* InNiBi2 in P4/mmm: ML-r2SCAN+rVV10 400–700 nm absorption cross section per volume of a sphere in water in the small-particle limit 12.2 μm²/μm³